Estimated by a model fitted to DFT

* tetragonal ZrO2, mobile interstitial W [+2]: ML-estimated HSE06 migration enthalpy 2.31 eV
* 3C-SiC, Fe on Si moving with a neighbouring V_Si in charge state +2: estimated r2SCAN kinetic barrier to long-range diffusion 6.03 eV
* GaSb, P(i) [+1], zinc-blende: estimated r2SCAN diffusion barrier 0.57 eV
* garnet Y3Al5O12, 0 state of Mo interstitial: ML-estimated HSE06 migration barrier 1.14 eV
* WSe2, Hf atom at an interstitial site with charge +1, bulk 2H: ML-predicted HSE06 rate-limiting migration barrier 1.89 eV
* ZnS [F-43m], Y migration by the vacancy mechanism, zinc-blende, on Zn's site, paired with a vacancy of Zn, charge -1: estimated r2SCAN activation energy for migration 1.63 eV
* SnO2 [P42/mnm], As migration by the vacancy mechanism, rutile, on O's site, paired with a vacancy of O, charge +1: ML-estimated HSE06 activation energy for migration 2.52 eV
* BeO [P63mc], As migration by the interstitial mechanism, wurtzite, charge +1: ML-predicted r2SCAN migration barrier 1.22 eV
* α-quartz SiO2, interstitial Y in the +3 charge state: estimated HSE06 migration barrier 0.58 eV
* ZnTe, Cr interstitial in the +2 charge state, zinc-blende: surrogate r2SCAN migration enthalpy 0.77 eV
* ZnO, Cu on interstitial sites with charge +2, wurtzite: ML-estimated HSE06 rate-limiting migration barrier 0.7 eV
* GaAs [F-43m], O hopping via vacancies, zinc-blende, on As's site, paired with a vacancy of As, charge 0: ML-HSE06 long-range migration barrier 2.69 eV
* Ga2O3 [C2/m], interstitial W atoms with charge +2, β-phase: estimated HSE06 migration enthalpy 1.45 eV
* SiGe, ordered as zinc blende (the real alloy is random), Ni on interstitial sites with charge +2: ML-predicted r2SCAN migration energy 0.62 eV
* HfO2, B(i) with charge -3, polar orthorhombic: ML-predicted r2SCAN migration barrier 1.39 eV
* Ag [Fm-3m], Mo_Ag with a neighbouring V_Ag, fcc: ML-r2SCAN kinetic barrier to long-range diffusion 0.69 eV